Read every value below as a machine-learned estimate of what the stated method would give, not as a calculation or measurement. Some random noise has been added.

In estimated HSE06, the complex binding energy (sum of the two neutral formation energies minus that of the neutral pair) associated with CaF2 containing a single Te atom replacing F and one Hf atom in an interstitial position as nearest neighbours is about 6.8 eV.
[estimated HSE06] The pair stabilization energy (energy saved by combining two neutral defects into a neutral complex) for an extra Cu atom between lattice sites directly beside the Cr_i defect in CdTe (F-43m) is 0.73 eV.
If you need the binding energy (separated minus paired, all defects neutral) for the Ti interstitial adjacent to Cl at a site normally held by O in In2O3 (Ia-3), estimated HSE06 gives -0.8 eV.
Entry for the Pd_i defect and interstitial Ru side by side in zinc-blende ZnTe: estimated HSE06 binding energy (drop in energy from two distant neutral defects to one neutral pair) = 0.84 eV.
Here the defect-pair binding energy (all species neutral, positive for attraction) for substitutional Zn on the Ti site with the Cr interstitial as its nearest neighbour in TiO2 (I41/amd) is given by estimated HSE06 as 4.47 eV.
The estimated HSE06 value of the binding energy for one Co atom in an interstitial position directly beside an empty Ga lattice site in GaAs (F-43m) (remark: all defects neutral) is 3.9 eV.
Estimated HSE06 binding energy (drop in energy from two distant neutral defects to one neutral pair) for the first-neighbour pair formed by Cu substituting for In and the Nb interstitial in In2O3: about 5.4 eV.
Next is a complex of an interstitial N atom and a single P atom replacing W at nearest-neighbour separation in WSe2 (P63/mmc), where estimated HSE06 puts the complex binding energy (sum of the two neutral formation energies minus that of the neutral pair) at 0.9 eV.
Applied to Bi at a site normally held by Sb adjacent to the S interstitial in GaSb, estimated HSE06 gives the pair dissociation energy (energy needed to split the neutral pair into isolated neutral defects) as about -0.1 eV.
